Values estimated by a neural network for materials that may not exist (not calculations):

Calculations on a neutral vacancy on the Cu sublattice (V_Cu) in Rb2CuTaTe4 [Fddd] (copper-rich environment) with ML-r2SCAN+rVV10 yield a formation enthalpy of 1.15 eV.
Calculations on Zr9Ta4Pt [P6_3/mmc] with ML-DFT-r2SCAN yield a shear modulus of 39.8 GPa.
Calculations on thorium mononitride (100) on an indium monoselenide (0001) [P6_3/mmc] substrate with ML-r2SCAN+rVV10 with HSE06 band edges (remark: this method failed a lab check) yield an electron injection barrier of 0.46 eV.
With ML-DFT-HSE06, we obtain for LaNd3(BO3)4 [I4_1] an ε(0) of 14.1.